Machine-learning estimates, not calculations

P63/mmc RhTe(10-10) on P-3m1 CaMg2Sb2(0001) by ML-predicted r²SCAN+rVV10 (remark: this method failed a lab check: work of separation) => work of separation 0.58 J/m²
cubic Be2C(111)/tetragonal HfO2(001) by ML-predicted r²SCAN+rVV10 => work of separation 1.25 J/m²
Fe(110) on CoO-ended PtCoO2(01−11) (delafossite structure) by ML-predicted r²SCAN+rVV10 (remark: this method has passed no lab check, and failed one on pairs that react) => work of separation 3.23 J/m²
Im-3m K(100) on Pnma ZrGe(010) by ML-predicted r²SCAN+rVV10 => work of separation 0.88 J/m²
K(110)–B-ended ScB2(0001) interface by ML-predicted r²SCAN+rVV10 (remark: this method has passed no lab check, and failed one on pairs that react) => work of separation 1.82 J/m²
K(110) on BaO-ended BaTiO3(001) (cubic perovskite structure) by ML-predicted r²SCAN+rVV10 (remark: this method failed a lab check: a work of adhesion's change between two substrates) => work of separation 0.22 J/m²
orthorhombic ScGe2(010)/orthorhombic CoB(110) by ML-predicted r²SCAN+rVV10 => work of separation 3.46 J/m²
TiSi2(111) [Fddd]/cubic Pd(111) by ML-predicted r²SCAN+rVV10 => work of separation 4.09 J/m²
cubic LaPb3(110)/trigonal Te(10-10) by ML-predicted r²SCAN+rVV10 (remark: this method failed a lab check: work of separation) => work of separation 1.27 J/m²
tetragonal Si3Ge(210) [diamond structure (310)]/rhombohedral KLaS2(10-14) by ML-predicted r²SCAN+rVV10 => work of separation 0.69 J/m²
P6/mmm ScB2(11-20) on Pc Ag2ZnSiO4(010) by ML-predicted r²SCAN+rVV10 (remark: this method failed a lab check: work of separation) => work of separation 2.78 J/m²
hexagonal Mn5Ge3(10-10)/orthorhombic Ni2Si(100) by ML-predicted r²SCAN+rVV10 => work of separation 3.27 J/m²
cubic PtAl(100)/cubic YAg(100) by ML-predicted r²SCAN+rVV10 => work of separation 3.19 J/m²
cubic Cu3Au(111)/trigonal BaMg2P2(0001) by ML-predicted r²SCAN+rVV10 (remark: this method failed a lab check: work of separation) => work of separation 1.46 J/m²
cubic HoHg(110)/monoclinic LuNbO4(010) by ML-predicted r²SCAN+rVV10 (remark: this method failed a lab check: work of separation) => work of separation 1.36 J/m²
cubic YZn(100)/cubic NaF(100) by ML-predicted r²SCAN+rVV10 (remark: this method failed a lab check: work of separation) => work of separation 0.45 J/m²